Surrogate-model predictions

compound & functional & remark & work of separation per unit area [J m⁻²] \\
\hline
cubic LaSe (100) on a trigonal Te (10$\bar{1}$0) substrate & ML-r2SCAN+rVV10 & this method failed a lab check: work of separation & 1.3 \\
tetragonal LaOF (001) on a tetragonal Ba$_2$CaWO$_6$ (110) substrate & ML-r2SCAN+rVV10 & - & 1.3 \\